A fitted model's guesses for possibly hypothetical materials (not calculations):

[ML-r²SCAN] SrYMo4Sn2 in #35: imaginary part of the dielectric constant at a wavelength of 633 nm = 22
[ML-r²SCAN] WFe4Ir in #216: imaginary part of the dielectric constant at a wavelength of 633 nm = 34
[ML-r²SCAN] TiNbInB in #187: imaginary part of the dielectric constant at a wavelength of 633 nm = 20
[ML-r²SCAN] Zr10Sc23Zn8Pd9 in #75: imaginary part of the dielectric constant at a wavelength of 633 nm = 18